Estimated by a model fitted to DFT

RuAl(110) on CoSi(001) (FeSi structure) was studied in estimated r2SCAN+rVV10 (remark: this method has passed no lab check, and failed one on pairs that react), where its work of separation equals 4.2 J/m^2. Within estimated r2SCAN+rVV10, monoclinic NdS2(100) covered by tetragonal Zn3P2(001) is found to have a work of separation of 0.9 J/m^2. Within estimated r2SCAN+rVV10, Pm-3m ZrRh3(110) on Pm-3m ScAl3(100) is found to have a work of separation of 5.2 J/m^2. PbFCl-type BaHBr(001) covered by cubic SiC2N4(110) was studied in estimated r2SCAN+rVV10, where its work of separation equals 0.3 J/m^2. CsCl-type NdCd(110) covered by rhombohedral Y2C(10-14) was studied in estimated r2SCAN+rVV10, where its work of separation equals 1.7 J/m^2. cubic PbTe(100) covered by monoclinic TiO(20-1) was studied in estimated r2SCAN+rVV10 (remark: this method failed a lab check: work of separation), where its work of separation equals 1.2 J/m^2. Within estimated r2SCAN+rVV10, Pnnm Pd2B(101) on Fd-3m ZrW2(110) is found to have a work of separation of 4.5 J/m^2. Within estimated r2SCAN+rVV10, Pm-3m ScPt3(100) on Pnma Cr3C(011) is found to have a work of separation of 4.6 J/m^2. Within estimated r2SCAN+rVV10, orthorhombic PtGe(101) covered by cubic Co2MnGa(110) is found to have a work of separation of 3.2 J/m^2. La(111) on Ca-ended CaZrO3(010) (orthorhombic perovskite structure) was studied in estimated r2SCAN+rVV10 (remark: this method failed a lab check: a work of adhesion's change between two substrates), where its work of separation equals 1.3 J/m^2. Fm-3m LaTe(100) on R-3m NaLuS2(0001) was studied in estimated r2SCAN+rVV10 (remark: this method failed a lab check: work of separation), where its work of separation equals 0.3 J/m^2. Within estimated r2SCAN+rVV10, orthorhombic BaMgF4(010) covered by cubic InSb(110) is found to have a work of separation of 0.2 J/m^2. Within estimated r2SCAN+rVV10, Fm-3m Ca(110) on R3m MoS2(0001) (remark: this method failed a lab check: work of separation) is found to have a work of separation of 1.2 J/m^2. Within estimated r2SCAN+rVV10, Pnma Sr2Sn(001) on P6/mmm Li3N(10-10) is found to have a work of separation of 0.6 J/m^2. Within estimated r2SCAN+rVV10, C15 PrMg2(110) covered by hexagonal YCu5(11-21) is found to have a work of separation of 2.5 J/m^2. Within estimated r2SCAN+rVV10, cubic FeSi(100) covered by cubic CsH(100) is found to have a work of separation of 1.6 J/m^2.